Surrogate-model predictions

film of Ru(10-10) on Cs2Se3(010); ML-estimated r2SCAN+rVV10 (remark: this method failed a lab check: work of separation); separation work: 1.52 J m-2
film of MoP2(111) on NaCl(100); ML-estimated r2SCAN+rVV10 (remark: this method failed a lab check: work of separation); separation work: 0.3 J m-2
Fm-3m PmPo(100) on P213 CoSi(110); ML-estimated r2SCAN+rVV10; separation work: 1.69 J m-2
film of Ti3Ge(110) on In(101); ML-estimated r2SCAN+rVV10; separation work: 2.08 J m-2
film of MgPSe3(0001) on hexagonal BN(0001); ML-estimated r2SCAN+rVV10; separation work: 0.27 J m-2
film of Ti3B4(001) on trigonal La2O3(0001); ML-estimated r2SCAN+rVV10 (remark: this method failed a lab check: work of separation); separation work: 1.87 J m-2
Cmc21 K2S3(100) on Pnma Ca2Si(011); ML-estimated r2SCAN+rVV10; separation work: 1.62 J m-2
film of YbHg(111) on La2O2Se(0001); ML-estimated r2SCAN+rVV10 (remark: this method failed a lab check: work of separation); separation work: 0.87 J m-2
film of V3Si(110) on SrPd5(0001); ML-estimated r2SCAN+rVV10; separation work: 4.76 J m-2
film of RbAu(100) on BeS(110); ML-estimated r2SCAN+rVV10; separation work: 0.58 J m-2
Pm-3m K3AuO(100) on Pnma LaBO3(101); ML-estimated r2SCAN+rVV10; separation work: 0.69 J m-2
film of HoTl(100) on ZnTe(100); ML-estimated r2SCAN+rVV10 (remark: this method failed a lab check: work of separation); separation work: 2 J m-2
Pm-3n Nb3Sn(110) on Pnma HfSi(110); ML-estimated r2SCAN+rVV10; separation work: 4.51 J m-2
La(001) on ScPO4(100) (zircon structure); ML-estimated r2SCAN+rVV10 (remark: this method failed a lab check: a work of adhesion's change between two substrates); ideal work of separation (W_sep): 0.99 J m-2
film of Ta2C(01-11) on LaGaO3(110); ML-estimated r2SCAN+rVV10 (remark: this method failed a lab check: work of separation); separation work: 2 J m-2
film of In(101) on Po(100); ML-estimated r2SCAN+rVV10; separation work: 0.75 J m-2
film of tetragonal MoO2(101) on Zr9S2(101); ML-estimated r2SCAN+rVV10; separation work: 3.66 J m-2
Pm-3m NiAl(111) on Im-3m V(100); ML-estimated r2SCAN+rVV10; separation work: 4.32 J m-2
Fm-3m Cs2GeF6(111) on P-31m PbSb2O6(11-20); ML-estimated r2SCAN+rVV10; separation work: 0.23 J m-2
film of V2C(010) on TiO2(100) [P42/mnm]; ML-estimated r2SCAN+rVV10 (remark: this method failed a lab check: work of separation); separation work: 2.7 J m-2
Fd-3m Si(110) on R-3m CaCN2(01-12); ML-estimated r2SCAN+rVV10; separation work: 1.2 J m-2
Ti(0001) on YTaO4(−111) (M′-fergusonite structure); ML-estimated r2SCAN+rVV10 (remark: this method failed a lab check: a work of adhesion's change between two substrates); ideal work of separation (W_sep): 2.45 J m-2
Sc(0001) coating on ZnAl2O4(001); ML-estimated r2SCAN+rVV10 (remark: this method failed a lab check: a work of adhesion's change between two substrates); ideal work of separation (W_sep): 1.89 J m-2
film of LaGa2(10-12) on MoB(001); ML-estimated r2SCAN+rVV10; separation work: 2.56 J m-2